Rough figures, taken from calculations and perturbed at random

With approximate HSE06, we obtain for the nearest-neighbour pair of substitutional Al on the Sc site and the F_O substitutional defect in cubic Sc2O3 in Ia-3 a transition level below conduction band (+1/0) of 0.46 eV.
Calculations on Mg at a Hf site paired with substitutional Mg on the Hf sublattice in monoclinic HfO2 with approximate HSE06 (remark: the host may rearrange around Mg_Hf–Mg_Hf(0)) yield a binding energy for all-neutral constituents of 0.6 eV.
Calculations on the nearest-neighbour configuration of the Ge_Si substitutional defect and a single Se atom replacing Si in Si-I with approximate HSE06 yield a binding energy (positive if they attract) (between neutral defects) of 0.01 eV.
Calculations on the C_S-V_S complex in bulk 2H-MoS2 with approximate HSE06 yield an energy of the 0/-1 transition below the conduction band bottom of 0.97 eV.
Calculations on a single Ti atom replacing Hf paired with a single La atom replacing Hf at nearest-neighbour distance in Hf0.5Zr0.5O2 in hafnia's polar orthorhombic form, with Hf and Zr in alternate (001) planes with approximate HSE06 yield a binding energy of the pair in charge state 0 of 0.3 eV.
With approximate HSE06, we obtain for C at an interstitial site with an interstitial H atom as its nearest neighbour in diamond (C) a pair binding energy for a Fermi level at the valence band's top of 2.36 eV.
Calculations on the Li_Ga-S_O complex in β-Ga2O3 with approximate HSE06 yield a binding energy of the pair in charge state -2 of 0.52 eV.
Calculations on a V_O vacancy beside a fluorine atom occupying an oxygen site in monoclinic ZrO2 with approximate HSE06 (remark: at or just beyond a band edge in HSE06) yield a ε(-1/-2) above the valence band maximum of 5.72 eV.
Calculations on Cl on O's site next to N on O's site in alpha-Al2O3 with approximate HSE06 (remark: Cl_O–N_O(+4) may not be converged; the host may rearrange around Cl_O–N_O(+4)) yield a transition level below conduction band (+4/+2) of 6.92 eV.
Calculations on Br interstitial in the -1 charge state in GaAs (zinc-blende) with approximate r2SCAN yield a migration barrier (in all three dimensions) of 1.06 eV.
Calculations on Ga occupying one Ge site paired with a single Ga atom replacing Ge at nearest-neighbour distance in germanium with approximate HSE06 (remark: Ga_Ge–Ga_Ge(-1) may not be converged) yield a transition level above valence band (-1/-2) of 0.34 eV.
Calculations on F in place of one O atom next to a La vacancy in rhombohedral LaAlO3 with approximate HSE06 yield a binding energy (positive if they attract) (F_O(+1) + v_La(-1) → F_O–v_La(0)) of 0.84 eV.
Calculations on a single Si atom replacing C immediately neighbouring C on the Si sublattice in 4H-SiC with approximate HSE06 yield a binding energy (positive if they attract) (C_Si(0) + Si_C(+1) → C_Si–Si_C(+1)) of 2.65 eV.
With approximate HSE06, we obtain for P on In's site next to Si on In's site in zinc-blende InP a charge transition level (+2/+1) below the conduction band minimum of 0.91 eV.
Calculations on the Hf_Al-Hf_Al complex in wurtzite AlN with approximate HSE06 yield a fixed-charge binding energy (q = -2) of 1.38 eV.
Calculations on the B_N-B_N complex in h-BN with approximate HSE06 yield a ε(0/-1) referenced to the valence band edge of 3.88 eV.